Machine-learning estimates, not calculations

| crystal | theory | remark | work of separation [J/m²] |
|---|---|---|---|
| I4/mmm La2BiO2(101) on Fm-3m Ag(110) | ML-predicted r²SCAN+rVV10 | - | 1.2 |
| P4/mmm CoPt(100) on Cmce KO(111) | ML-predicted r²SCAN+rVV10 | this method failed a lab check: work of separation | 0.7 |
| P63/mmc Co(10-11) on I4/mmm Ca2ZnN2(110) | ML-predicted r²SCAN+rVV10 | this method failed a lab check: work of separation | 2 |
| Cmce Ga(111) on Im-3m W(110) | ML-predicted r²SCAN+rVV10 | - | 3.6 |
| I4/mmm In(101) on Pnma ThSe2(101) | ML-predicted r²SCAN+rVV10 | this method failed a lab check: work of separation | 0.5 |
| Sc(0001)/V-terminated V$_{2}$AlC(0001) (211 MAX type) | ML-predicted r²SCAN+rVV10 | this method has passed no lab check, and failed one on pairs that react | 3.9 |
| I-42d AgInS2(101) on F-43m LiAlSi(110) | ML-predicted r²SCAN+rVV10 | - | 1.2 |
| cubic TmMg(100)/monoclinic SrGeO$_{3}$(11$\bar{1}$) interface | ML-predicted r²SCAN+rVV10 | this method failed a lab check: work of separation | 1.9 |